The (101) surface plane of TlAgZn2Se4 (space group #121) was studied in ML-r²SCAN, where its surface energy γ equals 0.4 J m-2.

Within ML-HSE, the (10-1) surface of LiMg2ReN4 (space group P21/m) (from the bulk band edges) is found to have a VBM depth below vacuum of 5.3 eV.

Within ML-r2SCAN+rVV10 with HSE06 band edges, the I4/mmm Rb2HgO2(001)/Fm-3m CaS(100) heterointerface, coincidence cell 2 is found to have a barrier height for holes going from Rb2HgO2 to CaS of -1.1 eV.

A substitutional Nb impurity at the As site in Ti2Ir2BiAs (space group #6) was studied in ML-r2SCAN with HSE06 band edges (remark: further charges may be stable), where its (1-/0) charge transition level above the VBM equals 0.8 eV.